Sc2In2BaO7 (P212121, no. 19)
functional: ML-r²SCAN
effective mass (holes): 5.5 m_0

Sr2TeSe (R-3m, no. 166), temperature: 300
functional: ML-r²SCAN+rVV10
isotopically pure average lattice thermal conductivity at 300 K (r2SCAN, BTE): 7.1 W m-1 K-1